ML-r²SCAN gives the (201) surface of Y2InGe2 (P4/mbm) a work function of 3.86 eV.
ML-r2SCAN+rVV10 gives CuW2As2 (1 1 0) (P422, no. 89) a work function of 4.62 eV.
ML-r2SCAN+rVV10 predicts that the (10-12) surface of Ge3Te2S (P-3m1) has a work function of 4.26 eV.
ML-r²SCAN gives PtIr5Sn2Y10 (1 0 0) (Fmm2, no. 42) a work function of 3.30 eV.